Estimated by a model fitted to DFT

According to surrogate r2SCAN, F in interstitial configuration in the +1 charge state in Y2O3 in Ia-3 (bixbyite) has a hopping barrier for long-range diffusion of 1.94 eV.

At the surrogate r2SCAN level, interstitial Mo diffusion in ZnO in P63mc (wurtzite, charge +4) shows a hopping barrier for long-range diffusion of 1.36 eV.

At the ML-estimated r2SCAN level, Pt migration by the interstitial mechanism in InP in F-43m (zinc-blende, charge 0) shows an energy barrier for diffusion (excluding formation) of 0.74 eV.

At the surrogate HSE06 level, Ti occupying one Al site in the first coordination shell of P substituting for Al in wurtzite AlN (remark: shallow levels aren't counted) shows a location of ε(-2/-3) above the valence band edge of 5.52 eV.

According to estimated HSE06, the Na_i defect in the first coordination shell of Se occupying one O site in alpha-quartz GeO2 in P3121 (remark: shallow levels aren't counted) has a transition level for +2/+1 relative to the VBM of 0.91 eV.

According to surrogate HSE06, the Ga vacancy directly beside Si at a site normally held by Ga in wurtzite GaN has a stabilization energy of the pair in Si_Ga(+1) + v_Ga(-3) → Si_Ga–v_Ga(-2) of 1.57 eV.

According to ML-predicted hybrid DFT (HSE06), a complex of substitutional arsenic on the silicon site and an interstitial vanadium atom in alpha-quartz silicon(IV) oxide (remark: shallow levels aren't counted) has an ε(3+/2+) − E_v of 1.49 eV.

At the estimated HSE06 level, a Mn interstitial beside B substituting for C in 4H-SiC (remark: shallow levels aren't counted) shows an energy of the 0/-1 transition above the valence band top of 2.86 eV.

At the ML-predicted HSE06 level, a nearest-neighbor pair of interstitial potassium and substitutional oxygen on the nitrogen sublattice in beta-Si3N4 shows a pair binding energy (O_N(+1) + K_i(+1) → O_N–K_i(+2)) of -0.63 eV.

At the ML-estimated r2SCAN level, the +2 state of interstitial W atoms in GaP in F-43m (zinc-blende) shows a kinetic barrier to long-range diffusion of 1.45 eV.

According to ML-r2SCAN, mobile interstitial Ga [+1] in LiTaO3 (rhombohedral) has a migration barrier of 1.23 eV.

At the ML-r2SCAN level, S_Se–V_Se pair with charge 0 in ZnSe (zinc-blende) shows an energy barrier for diffusion (excluding formation) of 2.22 eV.